Neural-network predictions for real and hypothetical materials

LiYGe2O6 in C2/c | ML-r²SCAN | electron–LO-phonon coupling constant α_e 2.05
Hf5Ag3 in P4/mmm | ML-r²SCAN | Θ_D 242 K
C22H16F6O2Se2 in P-1 | ML-r2SCAN+rVV10 | crystallographic density D_x 1.89 g/cm3
Ag2Au8In3 in C2/m | ML-r²SCAN | plasmonic quality factor −ε_1/ε_2 at 633 nm 1.67
BaPd2CuSb in P21/m | ML-r2SCAN+rVV10 | optical dielectric constant (imaginary part, 633 nm) 12.5
Pm-3m AuZn(100) on P4/mmm MnIr(101) | ML-r2SCAN+rVV10 | shortest nearest-neighbour distance across the interface 2.57 Å
La6GaSi in I4/mmm | ML-r²SCAN | formation energy E_f calculated with spin–orbit coupling (SOC) -0.34 eV per atom
Sr2Zn7In6Si3As16 in R3m | ML-r2SCAN+rVV10 and r2SCAN | maximum longitudinal g coefficient 24 mV m/N